Ti(SeO3)2 (#14)
functional: ML-r²SCAN
electronic permittivity by r2SCAN: 4.34

Ba(OH)Br (#62)
functional: ML-HSE06
electronic permittivity: 2.97

AgC2N3 (#62)
functional: ML-HSE06
electronic permittivity: 3.36

CaLa2BrO6 (#2)
functional: ML-HSE06
electronic permittivity: 3.92

Na2HTeSO5F3 (#14)
functional: ML-HSE06
electronic permittivity: 2.37

K2TlPaS4 (#10)
functional: ML-r²SCAN
electronic permittivity: 5.37

Hg3S2F2 (I213)
functional: ML-HSE06
electronic permittivity: 4.84

Sr3Er4SiO10 (R32)
functional: ML-r²SCANh
electronic permittivity: 3.84